{"compound": "Nb6RhIr", "space_group": "Pm-3", "system": "(321) surface", "method": "ML-r²SCAN", "work function [eV]": 3.83}
{"compound": "In0.5Ga0.5P/In0.1875Al0.8125As0.25P0.75 heterojunction grown on Al0.9375Ga0.0625As(001)", "method": "ML-HSE06 + spin-orbit coupling", "remark": "this method failed a lab check", "valence band lineup (In0.5Ga0.5P measured from In0.1875Al0.8125As0.25P0.75) [eV]": 0.24}
{"compound": "amorphous SiO2–HfO2 dielectric stack incorporating a layer of Ca–Mo–O with cation fractions of 75% Ca and 25% Mo", "method": "ML-r²SCAN", "remark": "a learned potential made the glass; this method failed a lab check; the HfO2 is largely crystalline", "ΔV_th [V]": -0.673}
{"compound": "cubic NiMg2O4", "space_group": "Fd-3m, no. 227", "method": "ML-HSE", "estimated energy gap [eV]": 0.98}